# Properties predicted by machine learning for materials that may not exist (not calculations)

ML-r²SCAN with hybrid band edges predicts that the Nb0.9Sc0.1O2.4/GaN insulator-semiconductor interface (remark: a learned potential made the glass; this method failed a lab check) has a conduction-edge offset (insulator relative to the semiconductor) of 0.9 eV.
ML-r²SCAN with hybrid band edges gives the P0.9Sm0.1O2.4/InGaAs2 insulator-semiconductor interface (remark: a learned potential made the glass; this method failed a lab check; 4f levels left out) a conduction-edge offset (insulator relative to the semiconductor) of 5.0 eV.
ML-r²SCAN with hybrid band edges gives the Hf0.9Ba0.1O1.63N0.18/4H-SiC insulator-semiconductor interface (remark: a learned potential made the glass; this method failed a lab check) a conduction-edge offset (insulator relative to the semiconductor) of 0.7 eV.
ML-r²SCAN with hybrid band edges gives amorphous Si0.7Ta0.3O2.15 on 4H-SiC (remark: a learned potential made the glass; this method failed a lab check) a conduction-edge offset (insulator relative to the semiconductor) of 1.5 eV.